Estimates for ideal, clean interfaces

Crystal, Method, Remark, Work of separation per unit area [J/m^2]
film of cubic ScAl3(111) on hexagonal YB2(10-10), surrogate r2SCAN+rVV10, -, 3.6
film of cubic LaPb3(111) on trigonal Nd2O2S(0001), surrogate r2SCAN+rVV10, this method failed a lab check: work of separation, 0.8